* amorphous Nb0.9Al0.1O2.4 on monolayer WSe2: ML-r²SCAN with hybrid band edges (remark: a learned potential made the glass; this method failed a lab check) conduction band offset Ec(Nb0.9Al0.1O2.4) − Ec(WSe2) -0.45 eV
* amorphous SnN0.52O1.22–single-layer tungsten disulfide interface: ML-r²SCAN with hybrid band edges (remark: a learned potential made the glass; this method failed a lab check) conduction band offset Ec(Sn1O1.22N0.52) − Ec(WS2) -0.72 eV
* amorphous Si0.8Sr0.2O1.8–single-layer molybdenum diselenide interface: ML-r²SCAN with hybrid band edges (remark: a learned potential made the glass; this method failed a lab check) conduction band offset Ec(Si0.8Sr0.2O1.8) − Ec(MoSe2) 2.50 eV
* amorphous Al0.6Hf0.4O1.7–gallium arsenide interface: ML-r²SCAN with hybrid band edges (remark: a learned potential made the glass; this method failed a lab check) conduction band offset Ec(Al0.6Hf0.4O1.7) − Ec(GaAs) 2.32 eV
* amorphous Nb0.7Si0.3O2.35–single-layer tungsten diselenide interface: ML-r²SCAN with hybrid band edges (remark: a learned potential made the glass; this method failed a lab check) conduction band offset Ec(Nb0.7Si0.3O2.35) − Ec(WSe2) -0.34 eV
* amorphous Hf0.8Sm0.2O1.38N0.35 on SiGe3: ML-r²SCAN with hybrid band edges (remark: a learned potential made the glass; this method failed a lab check; 4f levels left out) conduction band offset Ec(Hf0.8Sm0.2O1.38N0.35) − Ec(SiGe3) 1.94 eV
* amorphous lutetium oxide–germanium interface: ML-r²SCAN with hybrid band edges (remark: a learned potential made the glass; this method failed a lab check) conduction band offset Ec(Lu2O3) − Ec(Ge) 2.60 eV
* amorphous lanthanum niobate–germanium interface: ML-r²SCAN with hybrid band edges (remark: a learned potential made the glass; this method failed a lab check) conduction band offset Ec(LaNbO4) − Ec(Ge) 2.08 eV
* amorphous B0.8Si0.2O1.6 on InGaSb2: ML-r²SCAN with hybrid band edges (remark: a learned potential made the glass; this method failed a lab check) conduction band offset Ec(B0.8Si0.2O1.6) − Ec(InGaSb2) 4.88 eV
* amorphous Zr0.9Be0.1O1.9–gallium nitride interface: ML-r²SCAN with hybrid band edges (remark: a learned potential made the glass; this method failed a lab check) conduction band offset Ec(Zr0.9Be0.1O1.9) − Ec(GaN) 1.38 eV
* amorphous Ti0.2Hf0.8O2–germanium interface: ML-r²SCAN with hybrid band edges (remark: a learned potential made the glass; this method failed a lab check) conduction band offset Ec(Hf0.8Ti0.2O2) − Ec(Ge) 2.11 eV
* amorphous Zr0.3Ti0.7O2–single-layer molybdenum disulfide interface: ML-r²SCAN with hybrid band edges (remark: a learned potential made the glass; this method failed a lab check) conduction band offset Ec(Ti0.7Zr0.3O2) − Ec(MoS2) 0.72 eV
* amorphous Al0.8Si0.2N1.07–InAlAs2 interface: ML-r²SCAN with hybrid band edges (remark: a learned potential made the glass; this method failed a lab check) conduction band offset Ec(Al0.8Si0.2N1.07) − Ec(InAlAs2) 1.23 eV
* amorphous Dy2Hf2O7–single-layer tungsten diselenide interface: ML-r²SCAN with hybrid band edges (remark: a learned potential made the glass; this method failed a lab check; 4f levels left out) conduction band offset Ec(Dy2Hf2O7) − Ec(WSe2) 2.33 eV
* amorphous Sc0.9Zn0.1O1.45–indium phosphide interface: ML-r²SCAN with hybrid band edges (remark: a learned potential made the glass; this method failed a lab check) conduction band offset Ec(Sc0.9Zn0.1O1.45) − Ec(InP) 2.51 eV
* amorphous Ta0.9Zr0.1O2.45 on GaSb: ML-r²SCAN with hybrid band edges (remark: a learned potential made the glass; this method failed a lab check) conduction band offset Ec(Ta0.9Zr0.1O2.45) − Ec(GaSb) 1.32 eV
* amorphous Mg0.6Zr0.4O1.4–single-layer molybdenum diselenide interface: ML-r²SCAN with hybrid band edges (remark: a learned potential made the glass; this method failed a lab check) conduction band offset Ec(Mg0.6Zr0.4O1.4) − Ec(MoSe2) 2.55 eV
* amorphous Si0.7Y0.3O1.85–gallium arsenide interface: ML-r²SCAN with hybrid band edges (remark: a learned potential made the glass; this method failed a lab check) conduction band offset Ec(Si0.7Y0.3O1.85) − Ec(GaAs) 3.12 eV
* amorphous Y0.7Sc0.3O1.29N0.14–SiGe interface: ML-r²SCAN with hybrid band edges (remark: a learned potential made the glass; this method failed a lab check) conduction band offset Ec(Y0.7Sc0.3O1.29N0.14) − Ec(SiGe) 1.84 eV
* amorphous La0.6Ta0.4O1.9–single-layer molybdenum diselenide interface: ML-r²SCAN with hybrid band edges (remark: a learned potential made the glass; this method failed a lab check) conduction band offset Ec(La0.6Ta0.4O1.9) − Ec(MoSe2) 2.71 eV
* amorphous praseodymium(III) oxide–single-layer molybdenum disulfide interface: ML-r²SCAN with hybrid band edges (remark: a learned potential made the glass; this method failed a lab check; 4f levels left out) conduction band offset Ec(Pr2O3) − Ec(MoS2) 3.48 eV
* amorphous La2Ca2Te5–silicon interface: ML-r²SCAN with hybrid band edges (remark: a learned potential made the glass; this method failed a lab check) conduction band offset Ec(La2Ca2Te5) − Ec(Si) 1.24 eV
* amorphous Ti0.6Sr0.4O1.6–single-layer tungsten disulfide interface: ML-r²SCAN with hybrid band edges (remark: a learned potential made the glass; this method failed a lab check) conduction band offset Ec(Ti0.6Sr0.4O1.6) − Ec(WS2) 2.23 eV
* amorphous Hf0.6Ga0.4O1.8–Ga2AsP interface: ML-r²SCAN with hybrid band edges (remark: a learned potential made the glass; this method failed a lab check) conduction band offset Ec(Hf0.6Ga0.4O1.8) − Ec(Ga2AsP) 1.11 eV
* amorphous Sn0.9Y0.1O1.95–gallium nitride interface: ML-r²SCAN with hybrid band edges (remark: a learned potential made the glass; this method failed a lab check) conduction band offset Ec(Sn0.9Y0.1O1.95) − Ec(GaN) -1.04 eV
* amorphous calcium pyroniobate–silicon interface: ML-r²SCAN with hybrid band edges (remark: a learned potential made the glass; this method failed a lab check) conduction band offset Ec(Ca2Nb2O7) − Ec(Si) 0.80 eV
* amorphous Ge0.8Nb0.2O2.1 on 4H-SiC: ML-r²SCAN with hybrid band edges (remark: a learned potential made the glass; this method failed a lab check) conduction band offset Ec(Ge0.8Nb0.2O2.1) − Ec(4H-SiC) 0.40 eV
* amorphous La0.7Al0.3O1.5 on monolayer WS2: ML-r²SCAN with hybrid band edges (remark: a learned potential made the glass; this method failed a lab check) conduction band offset Ec(La0.7Al0.3O1.5) − Ec(WS2) 3.32 eV
* amorphous Y0.9Ge0.1O1.55–indium arsenide interface: ML-r²SCAN with hybrid band edges (remark: a learned potential made the glass; this method failed a lab check) conduction band offset Ec(Y0.9Ge0.1O1.55) − Ec(InAs) 3.13 eV
* amorphous Hf0.6Ti0.4O2 on monolayer WSe2: ML-r²SCAN with hybrid band edges (remark: a learned potential made the glass; this method failed a lab check) conduction band offset Ec(Hf0.6Ti0.4O2) − Ec(WSe2) 0.52 eV
* amorphous Pr0.6Tm0.4O1.5–silicon interface: ML-r²SCAN with hybrid band edges (remark: a learned potential made the glass; this method failed a lab check; 4f levels left out) conduction band offset Ec(Pr0.6Tm0.4O1.5) − Ec(Si) 1.66 eV
* amorphous Sc0.8Sn0.2O1.6–4H-SiC interface: ML-r²SCAN with hybrid band edges (remark: a learned potential made the glass; this method failed a lab check) conduction band offset Ec(Sc0.8Sn0.2O1.6) − Ec(4H-SiC) 0.05 eV